Surrogate-model predictions

crystal	theory	remark	work of separation [J/m²]
Fm-3m Co2FeAl(110) on Cc Ga2Se3(010)	ML-r2SCAN+rVV10	this method failed a lab check: work of separation	1.56
F-43m AlSb(110) with a Pm-3m SrMg(110) overlayer	ML-r2SCAN+rVV10	this method failed a lab check: work of separation	1.5
Fm-3m Al(111) with a Cmcm LaRh(010) overlayer	ML-r2SCAN+rVV10	-	2.08
P63/mmc LaSeF(10-12) on R-3m Sb2Te3(0001)	ML-r2SCAN+rVV10	-	0.4
I4/mcm Zr2Si(001) with an I4/mcm V5Si3(100) overlayer	ML-r2SCAN+rVV10	-	4.4
P-3m1 BaMg2As2(0001) with a Pm-3m Ti3AlC(111) overlayer	ML-r2SCAN+rVV10	this method failed a lab check: work of separation	1.55
Cmcm TiSi2(010) on Pm-3m TmMg(100)	ML-r2SCAN+rVV10	-	3.26
P2_1/c LaTaO4(001) with a Pm-3m TaIr3(110) overlayer	ML-r2SCAN+rVV10	this method failed a lab check: work of separation	2.21
Cmcm YSi(111) with a Cmcm NbB(001) overlayer	ML-r2SCAN+rVV10	-	2.77
Fm-3m K2Pt(111) on P4/nmm NaMgAs(101)	ML-r2SCAN+rVV10	-	0.73
F-43m TiCoSb(110) with an Ia-3 La2O3(110) overlayer	ML-r2SCAN+rVV10	-	1.67
I4/mmm Ba4As2O(001) with a P6_3/mmc WB2(0001) overlayer	ML-r2SCAN+rVV10	this method failed a lab check: work of separation	1.59